Surrogate-model predictions

crystal & space group & case & functional & result \\
\hline
ordered Hf₀.₅Zr₀.₅O₂ & No. 7 & complex of an Ag-on-Hf substitution and a B-on-Zr substitution (Ag_Hf–B_Zr), ordered alloy phase & ML-predicted hybrid DFT (HSE06) & pairing energy (positive means attraction) for Ag_Hf⁻² + B_Zr⁻¹ ⇌ (Ag_Hf–B_Zr)⁻³ 0.49 eV \\
GaN (gallium(III) nitride) & - & complex of an O-on-N substitution and a Se-on-N substitution (O_N–Se_N) & estimated hybrid DFT (HSE06) & pairing energy (positive means attraction) for neutral defects -0.29 eV \\
α-beryllia & - & complex of a Re-on-Be substitution and a Si-on-Be substitution (Re_Be–Si_Be) & surrogate hybrid DFT (HSE06) & pairing energy (positive means attraction) for Re_Be⁺² + Si_Be⁺² ⇌ (Re_Be–Si_Be)⁺⁴ -2.53 eV \\
Si (silicon) & - & complex of a substitutional Be atom and a substitutional Ga atom (Be_Si–Ga_Si) & ML-predicted hybrid DFT (HSE06) & pairing energy (positive means attraction) for Be_Si⁻² + Ga_Si⁻¹ + 2 h⁺ ⇌ (Be_Si–Ga_Si)⁻¹ 0.3 eV \\
ZnO (zinc(II) oxide) & - & complex of a Mn-on-Zn substitution and a Si-on-Zn substitution (Mn_Zn–Si_Zn) & surrogate hybrid DFT (HSE06) & pairing energy (positive means attraction) for neutral defects 0.14 eV \\
4H-silicon carbide & - & complex of an As-on-Si substitution and a Sc-on-C substitution (As_Si–Sc_C) & surrogate hybrid DFT (HSE06) & pairing energy (positive means attraction) for Fermi energy at the valence band edge -0.17 eV \\
Ge (germanium) & - & complex of a substitutional In atom and a substitutional O atom (In_Ge–O_Ge) & surrogate hybrid DFT (HSE06) & pairing energy (positive means attraction) for In_Ge⁻¹ + O_Ge⁺² ⇌ (In_Ge–O_Ge)⁺¹ 1.64 eV \\
rutile stannic oxide & - & complex of a Li-on-Sn substitution and an interstitial Ni atom (Li_Sn–Niᵢ) & surrogate hybrid DFT (HSE06) & pairing energy (positive means attraction) for neutral defects 6.1 eV \\
beta-silicon nitride & - & complex of a Be-on-Si substitution and a Te-on-N substitution (Be_Si–Te_N) & surrogate hybrid DFT (HSE06) & pairing energy (positive means attraction) for Fermi energy at mid-gap 2.52 eV \\
baddeleyite (zirconium dioxide) & - & complex of an interstitial F atom and an interstitial Mn atom (Fᵢ–Mnᵢ) & surrogate hybrid DFT (HSE06) & pairing energy (positive means attraction) for Fᵢ⁰ + Mnᵢ⁺⁴ ⇌ (Fᵢ–Mnᵢ)⁺⁴ 0.23 eV \\
GaAs (gallium(III) arsenide) & - & complex of a Se-on-As substitution and an interstitial F atom (Se_As–Fᵢ) & surrogate hybrid DFT (HSE06) & pairing energy (positive means attraction) for Fermi energy at mid-gap 0.46 eV \\
monoclinic HfO2 & P21/c & As on O's site next to interstitial Be & surrogate hybrid DFT (HSE06) & pairing energy (positive means attraction) for As_O⁺³ + Beᵢ⁺² ⇌ (As_O–Beᵢ)⁺⁵ -0.8 eV \\
InGaZnO4 & P2/m & Al on In's site next to Sn on Ga's site, an ordered alloy & ML-hybrid DFT (HSE06) & pairing energy (positive means attraction) for neutral defects 0.05 eV \\
hexagonal germania & - & complex of a S-on-O substitution and an interstitial F atom (S_O–Fᵢ) & ML-hybrid DFT (HSE06) & pairing energy (positive means attraction) for S_O⁺¹ + Fᵢ⁰ ⇌ (S_O–Fᵢ)⁺¹ 2.88 eV \\
sinoite (disilicon dinitride oxide) & - & complex of a F-on-N substitution and a Mo-on-Si substitution (F_N–Mo_Si) & ML-hybrid DFT (HSE06) & pairing energy (positive means attraction) for F_N⁰ + Mo_Si⁰ ⇌ (F_N–Mo_Si)⁰ 1.47 eV \\
β-Ga2O3 & C2/m & La on Ga's site next to Zr on Ga's site & ML-predicted hybrid DFT (HSE06) & pairing energy (positive means attraction) for La_Ga⁰ + Zr_Ga⁺¹ ⇌ (La_Ga–Zr_Ga)⁺¹ 0.1 eV \\